Properties predicted by machine learning for known or invented materials (not simulated directly).

formula & method & n-type Schottky barrier [eV] \\
\hline
TiAl (101) on top of Sn-ended CaSnO$_3$ (010) & ML-r2SCAN+rVV10 with HSE06 band edges & 0.6 \\
Ni (111) on top of LiTaO$_3$ (11$\bar{2}$0) & ML-r2SCAN+rVV10 with HSE06 band edges & 1.6 \\
W (110) on top of ZrSiO$_4$ (100) & ML-r2SCAN+rVV10 with HSE06 band edges & 2.0 \\
Ce (001) on top of corundum-structured In$_2$O$_3$ (01$\bar{1}$2) & ML-r2SCAN+rVV10 with HSE06 band edges & -0.7 \\